- Pd(NO3)2 in P21/c, no. 14, carbon replacing oxygen (CO): ML-r2SCAN+rVV10 with HSE06 band edges (remark: further charges may be stable) transition level above valence band (0/-1) 2.19 eV
- 4M-YSeF, titanium replacing yttrium (TiY): ML-r2SCAN with HSE06 band edges (remark: further charges may be stable) transition level above valence band (0/-1) 2.21 eV
- TbPO4 in I41/amd, no. 141, hafnium replacing terbium (HfTb): ML-r2SCAN with HSE06 band edges (remark: further charges may be stable; 4f levels left out) transition level above valence band (0/-1) 7.60 eV
- BeSnAsP in I212121, no. 24, arsenic vacancy defect (VAs): ML-r2SCAN with HSE06 band edges (remark: further charges may be stable) transition level above valence band (0/-1) 0.82 eV
- CaGeO3 in P212121, no. 19, oxygen interstitial (O_i): ML-DD-RSH-CAM (remark: further charges may be stable) transition level above valence band (0/-1) 4.67 eV
- InP in P63mc, C on P's site: ML-r2SCAN+rVV10 with HSE06 band edges (remark: further charges may be stable) transition level above valence band (0/-1) 0.04 eV
- GeBiSe2I2 in P21, no. 4, selenium vacancy defect (VSe): ML-HSE (remark: further charges may be stable) transition level above valence band (0/-1) 1.63 eV
- ZnSnP2 (zinc tin phosphide) in I-42d, no. 122, rhodium replacing phosphorus (RhP): ML-r2SCAN with HSE06 band edges (remark: further charges may be stable) transition level above valence band (0/-1) 0.95 eV
- Ti3ZnCr2Ag12S16 in I-4m2, no. 119, silver-on-titanium antisite (AgTi): ML-r2SCAN with HSE06 band edges (remark: further charges may be stable) transition level above valence band (0/-1) 0.62 eV
- Al3Cd4SnGe3SbAs10 in I-42m, Sb vacancy: ML-HSE (remark: further charges may be stable) transition level above valence band (0/-1) 0.35 eV
- Cu2ZnSiTeS3 in Cm, Fe on Si's site: ML-r2SCAN with HSE06 band edges (remark: further charges may be stable) transition level above valence band (0/-1) 0.47 eV
- Fr2RbGaF6 in Fm-3m, Ga on F's site: ML-HSE (remark: further charges may be stable) transition level above valence band (0/-1) 6.00 eV
- MgHgSi2P4 in I-4, no. 82, lithium replacing magnesium (LiMg): ML-r2SCAN with HSE06 band edges (remark: further charges may be stable) transition level above valence band (0/-1) 0.10 eV
- Li10Te4S13 in Cm, no. 8, hydrogen at an interstitial site (H_i): ML-HSE (remark: further charges may be stable) transition level above valence band (0/-1) 1.69 eV
- Sr3P4 in Fdd2, B on P's site: ML-r2SCAN+rVV10 with HSE06 band edges (remark: further charges may be stable) transition level above valence band (0/-1) 1.17 eV
- BaAg2SnSe4 (barium silver tin selenide) in I222, no. 23, fluorine replacing selenium (FSe): ML-r2SCAN+rVV10 with HSE06 band edges (remark: further charges may be stable) transition level above valence band (0/-1) 0.11 eV
- Cu2InGaTe2Se2 in C2, no. 5, nitrogen replacing tellurium (NTe): ML-HSE (remark: further charges may be stable) transition level above valence band (0/-1) 0.04 eV
- 9R-BaSiO3, nitrogen replacing oxygen (NO): ML-r2SCAN with HSE06 band edges (remark: further charges may be stable) transition level above valence band (0/-1) 1.74 eV
- Sr2MgAlN3 (strontium magnesium aluminum nitride) in P21/c, no. 14, titanium replacing magnesium (TiMg): ML-HSE (remark: further charges may be stable) transition level above valence band (0/-1) 3.25 eV
- AgGaGeS4 in I-4, no. 82, phosphorus replacing sulfur (PS): ML-HSE (remark: further charges may be stable) transition level above valence band (0/-1) 1.46 eV
- AgCd2GaS4 in Pmn21, Cd on Ga's site: ML-HSE (remark: further charges may be stable) transition level above valence band (0/-1) 0.31 eV
- LiTaF6 (lithium tantalum fluoride) in R-3, no. 148, tungsten replacing tantalum (WTa): ML-r2SCAN with HSE06 band edges (remark: further charges may be stable) transition level above valence band (0/-1) 7.01 eV
- CsKGa2O4 in Pbca, Ga on Cs's site: ML-DD-RSH-CAM (remark: further charges may be stable) transition level above valence band (0/-1) 5.58 eV
- Zn2SeO in P-4m2, no. 115, nitrogen replacing selenium (NSe): ML-HSE (remark: further charges may be stable) transition level above valence band (0/-1) 0.38 eV